Estimated by a model fitted to DFT

Calculations on the W_Zr-Mn_i associate in baddeleyite (zirconium oxide) with ML-HSE06 yield an E_bind for W_Zr^{1-} + Mn_i^{1-} -> (W_Zr-Mn_i)^{2-} (positive = bound) of 0.65 eV. With estimated HSE06, we obtain for Cd on Hf's site next to interstitial Cu in monoclinic HfO2 [P21/c] an E_bind for neutral defects (positive = bound) of 6.76 eV. With surrogate HSE06, we obtain for the Y_Ga-V_O associate in beta-gallia an E_bind for Fermi energy at mid-gap (positive = bound) of 0.21 eV. Calculations on Re on Si's site next to Sn on Si's site in alpha-quartz SiO2 [P3221] with estimated HSE06 (remark: shallow levels aren't counted) yield a (1-/2-) level relative to the valence band maximum of 7.15 eV.